Within ML-DFT-HSE06, F on Se's site in Cu2HgGeSeS3 (space group Cm) (remark: further charges may be stable) is found to have a transition level above valence band (+1/0) of 0.92 eV.
the junction between SiGe (Ge content 81.25%) and Si0.71875Ge0.1875Sn0.09375 grown on Ge0.9Sn0.1(001) was studied in ML-HSE06+SOC (remark: this method failed a lab check), where its electron barrier from the first layer into the second equals -0.37 eV.